amorphous As₃₅Se₁₁Si₁₈Te₃₆
functional: an ML model of a learned potential
density ρ: 4.43 g/cc